SnAs₂Pd₆ (space group R3̄m, No. 166) | ML-DFT-r2SCAN | opaque-surface solar absorptance α_sol: 37.6 %
TiNb₅Co₆ (space group Immm, No. 71) | ML-DFT-r2SCAN | opaque-surface solar absorptance α_sol: 43.3 %
Y₃Ni₇As₄ (space group C2/m, No. 12) | ML-DFT-r2SCAN | opaque-surface solar absorptance α_sol: 48.8 %
Al₄TaGe₂Sb (space group Pm, No. 6) | ML-DFT-r2SCAN | opaque-surface solar absorptance α_sol: 44.4 %
Y₂InSn₂ (space group Cmmm, No. 65) | ML-DFT-r2SCAN | opaque-surface solar absorptance α_sol: 40.2 %
HfMg₄Pt₅ (space group P4/mmm, No. 123) | ML-DFT-r2SCAN | opaque-surface solar absorptance α_sol: 29.5 %
Cu2AuZn (space group P4/mmm) | ML-DFT-r2SCAN | opaque-surface solar absorptance α_sol: 19.7 %
SiSnRu6O16 (space group Immm) | ML-DFT-r2SCAN | opaque-surface solar absorptance α_sol: 65.3 %
Sc3Rh2AgIn3 (space group P-62m) | ML-DFT-r2SCAN | opaque-surface solar absorptance α_sol: 42.7 %
La₃Y₄Ga₄ (space group Immm, No. 71) | ML-DFT-r2SCAN | opaque-surface solar absorptance α_sol: 44.1 %
V2MoNi6 (space group P42/mnm) | ML-r2SCAN+U | opaque-surface solar absorptance α_sol: 35.2 %
AuGe3P4 (space group Pmn21) | ML-DFT-r2SCAN | opaque-surface solar absorptance α_sol: 55.9 %
ThNiSn₃Os (space group Pm3̄m, No. 221) | ML-DFT-r2SCAN | opaque-surface solar absorptance α_sol: 45.5 %
Mg₂Pt₅B (space group I4mm, No. 107) | ML-DFT-r2SCAN | opaque-surface solar absorptance α_sol: 38.1 %
Lu₂Ni₂Ge (space group P4/mbm, No. 127) | ML-DFT-r2SCAN | opaque-surface solar absorptance α_sol: 39.5 %
VNbMoPd (space group P4mm, No. 99) | ML-DFT-r2SCAN | opaque-surface solar absorptance α_sol: 35.3 %
Ru₆Zn₅In (space group Immm, No. 71) | ML-DFT-r2SCAN | opaque-surface solar absorptance α_sol: 34.6 %
La4EuTiZn5Au5 (space group P4/mmm) | ML-DFT-r2SCAN | opaque-surface solar absorptance α_sol: 36.4 %
Sc₂InN (space group R3m, No. 160) | ML-DFT-r2SCAN | opaque-surface solar absorptance α_sol: 47.9 %
La₃Sb₃Sn₂ (space group Cmcm, No. 63) | ML-DFT-r2SCAN | opaque-surface solar absorptance α_sol: 49.5 %
Ca₂PdCu₃Ge₄ (space group P4̄m2, No. 115) | ML-DFT-r2SCAN | opaque-surface solar absorptance α_sol: 32.0 %
Ti₅Ru₄Zn (space group P4/mmm, No. 123) | ML-DFT-r2SCAN | opaque-surface solar absorptance α_sol: 43.0 %
Ba₆Sr₃Ca₆Ag₄Pd₃ (space group R3, No. 146) | ML-DFT-r2SCAN | opaque-surface solar absorptance α_sol: 37.7 %
Th₈Cu₂Si (space group C2/m, No. 12) | ML-DFT-r2SCAN | opaque-surface solar absorptance α_sol: 28.3 %